Learned estimates of DFT results for materials that may not exist (not first-principles results):

formula; space group; case; theory; migration barrier [eV]
samarium oxymolybdate; P2_1/c, no. 14; Sm_i migration, ion charge: 3, path: the easiest; ML-r²SCAN on a learned potential's paths; 1.10
AgZn6AlTe2S6; Fmm2, no. 42; V_Te migration, ion charge: 2, path: the easiest; ML-HSE06 on a learned potential's paths; 1.43
FeVSi2O6; Pbca; O migration by the vacancy mechanism, charge: -2, path: the easiest; ML-r²SCAN+U on a learned potential's paths; 1.00
HgZnTe2; P-4m2, no. 115; Zn_i migration, ion charge: 2, path: the easiest; ML-r²SCAN+rVV10 on a learned potential's paths; 0.58